{"compound": "a-Sb0.14Te0.23Se0.63", "method": "ML-r2SCAN+rVV10", "remark": "a learned potential made the glass", "formation energy [eV atom⁻¹]": 0.01}
{"compound": "Rh(111)/ζ-Fe2N-structured W2C(101)", "method": "ML-r2SCAN+rVV10", "remark": "this method failed a lab check", "work of interfacial separation per unit area [J m-2]": 4.65}
{"compound": "Ir(111) on TiC(001) (rock salt structure)", "method": "ML-r2SCAN+rVV10", "remark": "this method failed a lab check", "work of interfacial separation per unit area [J m-2]": 3.60}
{"compound": "monoclinic Ac3Cl3Os", "space_group": "P21/m, No. 11", "method": "ML-r2SCAN+rVV10", "estimated bandgap [eV]": 0.00}
{"compound": "orthorhombic Hf3In3Nb2(011) slab", "space_group": "Immm, No. 71", "method": "ML-r2SCAN meta-GGA", "work function [eV]": 3.97}
{"compound": "tetragonal CuIn2Sn2", "space_group": "I41/amd, No. 141", "method": "ML-r2SCAN meta-GGA", "estimated bandgap [eV]": 0.00}
{"compound": "amorphous Fe65Ti30Si5 oxide", "method": "ML-r2SCAN+rVV10", "remark": "a learned potential made the glass", "density ρ [g/cm³]": 4.55}
{"compound": "orthorhombic Nb3B4(001)/tetragonal BaTiO3(100)", "method": "ML-r2SCAN+rVV10 with HSE06 band edges", "remark": "this method failed a lab check", "Schottky barrier to the conduction band [eV]": 0.26}
{"compound": "tetragonal F7K3Mn(100) slab", "space_group": "P4/mbm, No. 127", "system": "from the bulk band edges", "method": "ML-r2SCAN+U", "ionization potential [eV]": 6.81}
{"compound": "tetragonal Al3CsGeIr4Sn", "space_group": "P4/mmm, No. 123", "method": "ML-HSE06 hybrid DFT", "estimated bandgap [eV]": 0.00}
{"compound": "I4/mmm Li2CN2(101) on Pca21 Bi2MoO6(120)", "method": "ML-r2SCAN+rVV10", "remark": "this method failed a lab check", "interface separation energy [J m-2]": 0.74}
{"compound": "a-Ti0.53Ta0.33Nb0.14O2.235", "method": "ML-r2SCAN+rVV10", "remark": "a learned potential made the glass", "formation energy [eV atom⁻¹]": -3.13}
{"compound": "monoclinic O17P6Sr2", "space_group": "P21, No. 4", "system": "S replacing O, in the growth that favours it most", "method": "ML-r2SCAN with HSE06 band edges", "remark": "further charges may be stable", "defect formation energy E^f for a mid-gap Fermi level [eV]": 0.75}
{"compound": "Hf", "space_group": "P63/mmc", "system": "dilute Pd solute", "method": "ML-r2SCAN meta-GGA", "E_sol relative to the pure solute element [eV]": -0.31}
{"compound": "orthorhombic Au2Ba2Cu4Sn5", "space_group": "Immm, No. 71", "method": "ML-r2SCAN meta-GGA", "estimated bandgap [eV]": 0.00}
{"compound": "Ni(111)/β-NaFeO2-structured MgSiN2(010)", "method": "ML-r2SCAN+rVV10 with HSE06 band edges", "Schottky barrier to the conduction band [eV]": 3.03}
{"compound": "triclinic Cl6GaInTh", "space_group": "P1, No. 1", "method": "ML-r2SCAN+rVV10", "effective mass of a hole (m*_h) [m0]": 2.98}
{"compound": "cubic AlAs8In7", "space_group": "F-43m, No. 216", "system": "Si replacing Al", "method": "ML-r2SCAN+rVV10 with HSE06 band edges", "remark": "further charges may be stable", "trap level E_t − E_v (+/0) [eV]": 0.69}
{"compound": "orthorhombic HfSi2(021) on top of body-centered cubic V(100)", "method": "ML-r2SCAN+rVV10", "remark": "this method failed a lab check", "interface separation energy [J m-2]": 4.10}
{"compound": "a-Hf0.42Y0.3Ta0.28O1.99", "method": "ML-r2SCAN meta-GGA", "remark": "a learned potential made the glass", "total dielectric constant (electronic + ionic)": 19.5}
{"compound": "L21 Co2CrSi", "system": "neutral Co monovacancy, Co-rich", "method": "ML-r2SCAN meta-GGA", "defect formation enthalpy ΔH_f [eV]": 1.19}
{"compound": "amorphous silicon calcium oxynitride (Ca/(Si+Ca) = 0.09, N/(N+O) = 0.38)", "method": "ML-r2SCAN meta-GGA", "remark": "a learned potential made the glass", "total dielectric constant (electronic + ionic)": 6.46}
{"compound": "cubic Cd7HgTe8", "space_group": "F-43m, No. 216", "system": "H interstitial, in the growth that favours it most", "method": "ML-r2SCAN+rVV10 with HSE06 band edges", "remark": "further charges may be stable", "defect formation energy E^f for a mid-gap Fermi level [eV]": 1.70}
{"compound": "β-Al1.25In0.25Ga0.5O3/β-AlIn0.5Ga0.5O3 on β-Ga2O3(010)", "method": "an ML model of a dielectric-dependent hybrid with spin–orbit coupling", "remark": "this method failed a lab check", "VBO (β-Al1.25In0.25Ga0.5O3 relative to β-AlIn0.5Ga0.5O3) [eV]": -0.09}